crystal, theory, interface energy [J/m²]
V3B2 on InGaAs2(001), ML-r²SCAN, 1.35
InAlP2(110) with a Ti2N overlayer, ML-r²SCAN, 0.88
InGaP2(001) with a RhTe2 overlayer, ML-r²SCAN, 0.62
Ta3Sn on ZnTe(001), ML-r²SCAN, 1.02
GaSb(100) with a Hf2Ga overlayer, ML-r²SCAN, 0.57
RhSn2 on GaAs(001), ML-r²SCAN, 0.92
BeTe(001) with a V3Pt overlayer, ML-r²SCAN, 1.44
ZnSe(110) with a Fe5Si3 overlayer, ML-r²SCAN, 2.16
InP(100) with a CaAg overlayer, ML-r²SCAN, -1.11
AlGaN2(000-1) with a LaPd5 overlayer, ML-r²SCAN, 1.33
Zr5Ge3 on c-BN(001), ML-r²SCAN, 3.32
GaP(110) with a Cr3Ge overlayer, ML-r²SCAN, 1.60
4H-SiC(000-1) with a NbPd3 overlayer, ML-r²SCAN, 1.27
AlGaSb2(110) with a Ti3Pt5 overlayer, ML-r²SCAN, 0.47
β-Ga2O3(010) with a Ni2In3 overlayer, ML-r²SCAN, 1.56
AlGaN2(10-10) with an Ir2P overlayer, ML-r²SCAN, 1.47
Mg on Ga2AsP(110), ML-r²SCAN, -0.14
"Si(110) with a ZrB12 overlayer, with Bi segregated at the interface", ML-r²SCAN, 1.52
Ni2B on H-terminated diamond(111), ML-r²SCAN, 1.36
ZrB2 on InAlP2(110), ML-r²SCAN, 1.49
In2AsP(110) with a HfGe2 overlayer, ML-r²SCAN, 0.40
4H-SiC(0001) with a VPt overlayer, ML-r²SCAN, 1.28
AlP(110) with a ScNiGa2 overlayer, ML-r²SCAN, 0.65
ZnO(0001) with a NbO overlayer, ML-r²SCAN, -3.16